Estimates from a network trained on simulations for materials that may not exist

ML-r²SCAN+rVV10 run on rock salt-type vanadium carbide (001) covered by tantalum (110) (remark: this method failed a lab check) finished: work of separation = 4.21 J/m²